Estimates for ideal, clean interfaces

When a film of Co₂MnSi(111) on Bi₄O₇(010) is calculated with ML-predicted r2SCAN+rVV10 (remark: this method failed a lab check: work of separation), the work of separation is 2.59 J/m².
When Pm-3m YbIn(111) on R32 Ni3S2(21-31) is calculated with ML-predicted r2SCAN+rVV10, the work of separation is 1.95 J/m².
We ran ML-predicted r2SCAN+rVV10 on a film of ScTe(101̄1) on Ni₃C(112̄3) and found that its work of separation is 3.12 J/m².
We ran ML-predicted r2SCAN+rVV10 on a film of Ni₃S₂(011̄2) on WB(001) and found that its work of separation is 3.58 J/m².
When P6/mmm YB2(10-10) on R-3m Al4C3(0001) is calculated with ML-predicted r2SCAN+rVV10 (remark: this method failed a lab check: work of separation), the work of separation is 3.66 J/m².
We ran ML-predicted r2SCAN+rVV10 on the Mo₂N(001) (anti-anatase type)/Sb(0001) interface (remark: this method has passed no lab check, and failed one on pairs that react) and found that its work of separation is 1.46 J/m².
When a film of Mo₃Te₄(101̄1) on Rb₂SnCl₆(100) is calculated with ML-predicted r2SCAN+rVV10 (remark: this method failed a lab check: work of separation), the work of separation is 0.38 J/m².
We ran ML-predicted r2SCAN+rVV10 on a film of trigonal Si₃N₄(101̄0) on Mg₂Si(110) and found that its work of separation is 1.99 J/m².